A fitted model's guesses for known or invented materials (not first-principles results)

- In0.25Ga0.75As0.375P0.625/Al0.125Ga0.875P on In0.25Al0.75As(001): ML-HSE06 + spin-orbit coupling (remark: this method failed a lab check) barrier height for holes going from In₀.₂₅Ga₀.₇₅As₀.₃₇₅P₀.₆₂₅ to Al₀.₁₂₅Ga₀.₈₇₅P 0.07 eV
- Ca3(VO4)2 (space group Cmc21): ML-r2SCAN effective hole mass 6.7 m₀
- LiTi₂Tl₄Co₂Cl₁₄ (space group P2₁/c): ML-r2SCAN+U+rVV10 and HSE06 low-frequency dielectric constant 12.9
- Sb2PdS2O6 (space group P2/m): ML-r2SCAN effective hole mass 1.58 m₀
- TmIn₃(100) contact on GaP(110): ML-r2SCAN+rVV10 with HSE06 band edges (remark: this method failed a lab check; 4f levels left out) Schottky barrier to the conduction band 1.26 eV
- BiGaO₃(001) with a Ti₂AlN(0001) overlayer: ML-r2SCAN+rVV10 (remark: this method failed a lab check) interfacial work of separation 3.31 J m⁻²
- Mg₃BN₃(101̄0)/hexagonal MoS₂(0001) interface: ML-r2SCAN+rVV10 with HSE06 band edges barrier height for holes going from Mg₃BN₃ to MoS₂ 0.42 eV
- fcc Sc, gold dissolved at low concentration: ML-r2SCAN ΔH_sol (elemental solute reference) -1.49 eV
- Pt₂B (space group P6₃/mmc): ML-PBEsol resistivity ρ at 300 K 11.4 uOhm cm
- RbCaH3 (space group Pm-3m): ML-r2SCAN+rVV10 conduction-band effective mass 0.54 m₀
- Ag₂NiGeTe₃Se (space group Cm): ML-r2SCAN+rVV10 (remark: without LO-TO splitting) top zone-centre optical mode 256 cm-1
- YZr6TeN6 (space group Pmmm): ML-r2SCAN+rVV10 shear elastic modulus 115 GPa